Task: estimate the ML-r2SCAN+rVV10 shifted to the HSE06 gap result for C6H7ClN2O2 [P-1].
Answer: absorption threshold for vertical transitions at α = 10 μm⁻¹ 3.86 eV

Q: What does ML-r2SCAN+rVV10 shifted to the HSE06 gap give for Sr2NBr [R-3m]?
A: The absorption threshold for vertical transitions at α = 10 μm⁻¹ is 3.53 eV.

Q: What does ML-r2SCAN+rVV10 shifted to the HSE06 gap give for TlIn2AuS4 [P-1]?
A: The absorption threshold for vertical transitions at α = 10 μm⁻¹ is 2.82 eV.

Q: What does ML-r2SCAN+rVV10 shifted to the HSE06 gap give for Rb2Ba2LuAs5Pd [P-1, no. 2]?
A: The absorption threshold for vertical transitions at α = 10 μm⁻¹ is 1.57 eV.

Task: estimate the ML-r2SCAN+rVV10 shifted to the HSE06 gap result for SnH25C14N4Cl3O8 [P2_1/c, no. 14].
Answer: absorption threshold for vertical transitions at α = 10 μm⁻¹ 4.99 eV

Task: estimate the ML-r2SCAN shifted to the HSE06 gap result for Na2AgAs3W3O18 [Cc, no. 9].
Answer: absorption threshold for vertical transitions at α = 10 μm⁻¹ 4.38 eV

Q: What does ML-r2SCAN+rVV10 shifted to the HSE06 gap give for RbLiZrTeS2 [P2_1/m, no. 11]?
A: The absorption threshold for vertical transitions at α = 10 μm⁻¹ is 2.18 eV.

Task: estimate the ML-r2SCAN+rVV10 shifted to the HSE06 gap result for C10H8FN3O2 [P-1].
Answer: absorption threshold for vertical transitions at α = 10 μm⁻¹ 3.60 eV

Q: What does ML-r2SCAN shifted to the HSE06 gap give for KTaTeO6 [P-31c, no. 163]?
A: The absorption threshold for vertical transitions at α = 10 μm⁻¹ is 5.22 eV.

Task: estimate the ML-r2SCAN+rVV10 shifted to the HSE06 gap result for C12H9InS6 [Pmc21].
Answer: absorption threshold for vertical transitions at α = 10 μm⁻¹ 3.34 eV

Task: estimate the ML-r2SCAN+rVV10 shifted to the HSE06 gap result for CaHgBr4 [C2/m].
Answer: absorption threshold for vertical transitions at α = 10 μm⁻¹ 3.91 eV

Task: estimate the ML-r2SCAN shifted to the HSE06 gap result for BeAg3Ge2F13 [P6_3, no. 173].
Answer: absorption threshold for vertical transitions at α = 10 μm⁻¹ 7.30 eV

Task: estimate the ML-r2SCAN+U shifted to the HSE06 gap result for LiNbO3-type manganese metastannate.
Answer: absorption threshold for vertical transitions at α = 10 μm⁻¹ 4.02 eV

Q: What does ML-r2SCAN shifted to the HSE06 gap give for RbNbSi5Ge5O23 [P6_3/mmc, no. 194]?
A: The absorption threshold for vertical transitions at α = 10 μm⁻¹ is 6.04 eV.

Q: What does ML-r2SCAN shifted to the HSE06 gap give for YV3O9 [C222_1, no. 20]?
A: The absorption threshold for vertical transitions at α = 10 μm⁻¹ is 4.49 eV.

Q: What does ML-r2SCAN shifted to the HSE06 gap give for Zn4Sb6N12Se [I-43m]?
A: The absorption threshold for vertical transitions at α = 10 μm⁻¹ is 3.03 eV.

Task: estimate the ML-r2SCAN+U+rVV10 shifted to the HSE06 gap result for Cu3VO2F6 [C2/m].
Answer: absorption threshold for vertical transitions at α = 10 μm⁻¹ 2.45 eV

Q: What does ML-r2SCAN shifted to the HSE06 gap give for Cu2CdAl3PS5 [P-4, no. 81]?
A: The absorption threshold for vertical transitions at α = 10 μm⁻¹ is 3.64 eV.

Task: estimate the ML-r2SCAN+rVV10 shifted to the HSE06 gap result for KNpPbS2N2 [C2/c, no. 15].
Answer: absorption threshold for vertical transitions at α = 10 μm⁻¹ 2.06 eV

Q: What does ML-r2SCAN+rVV10 shifted to the HSE06 gap give for potassium lanthanum sulfide [R-3m, no. 166]?
A: The absorption threshold for vertical transitions at α = 10 μm⁻¹ is 3.91 eV.

Q: What does ML-r2SCAN+rVV10 shifted to the HSE06 gap give for Rb2AgScBr6 [Fm-3m, no. 225]?
A: The absorption threshold for vertical transitions at α = 10 μm⁻¹ is 4.33 eV.

Task: estimate the ML-r2SCAN shifted to the HSE06 gap result for Hf2Mn3Co3Se8 [R3m, no. 160].
Answer: absorption threshold for vertical transitions at α = 10 μm⁻¹ 2.14 eV

Q: What does ML-r2SCAN+rVV10 shifted to the HSE06 gap give for Se20H18O [P-1, no. 2]?
A: The absorption threshold for vertical transitions at α = 10 μm⁻¹ is 2.85 eV.

Task: estimate the ML-r2SCAN shifted to the HSE06 gap result for NaSnVO5 [C2/c, no. 15].
Answer: absorption threshold for vertical transitions at α = 10 μm⁻¹ 4.86 eV